Estimates, from a fitted model

# ML-estimated atomic volume [Å³ per atom]; ML-estimated Debye θ [kelvin]; ML-estimated thermal conductivity [W/(m K)]; ML-estimated formation enthalpy [eV/atom]; ML-estimated Youngs modulus [GPa]
BaMn₉Ge₄ | 16.03, 350, 2.59, -0.25, 134
SiSbH₃CO₄ | 12.37, 304, 1.82, -1.35, 34.4
Rb4PbO4 | 23.1, 180, 1.02, -1.42, 31.3
SrRhSi | 22.6, 253, 22.7, -0.79, 75
BaSc₂Ge₃O₁₀ | 13.58, 447, 2.55, -2.80, 130
NiAs₂Pb₂O₈ | 14.03, 297, 1.63, -1.42, 81
TmOF | 12.67, 401, 5.4, -4.23, 191
Na₂S₂PdO₇ | 13.78, 307, 2.43, -1.66, 39.4
Gd2SnGe2 | 23.0, 239, 9.6, -0.79, 92
TlV₂AgS₆ | 21.3, 201, 0.78, -0.65, 38.6
KMnO₂ | 13.19, 475, 3.55, -2.01, 128
CdZnNiTi₃O₉ | 10.68, 520, 2.34, -2.56, 196
KCoC₃N₃ | 16.42, 296, 2.86, -0.08, 40.4
Au2NbNiO6 | 12.27, 295, 2.80, -1.28, 123
H₄Te₆SeCl₃F | 22.9, 168, 0.67, -0.38, 23.5
CoNa₄O₆V | 12.55, 416, 2.17, -2.02, 77